Within ML-r2SCAN with HSE06's shift, amorphous Co95Ge5 oxide (remark: a learned potential made the glass; this method failed a lab check) is found to have an estimated Tauc gap of 3.64 eV. Within ML-r2SCAN with HSE06's shift, melt-quenched amorphous Hf–Si–O–N (24.5 at.% Hf, 14.4 at.% Si, 28.1 at.% O and 33 at.% N) (remark: a learned potential made the glass; this method failed a lab check) is found to have an estimated Tauc gap of 3.60 eV.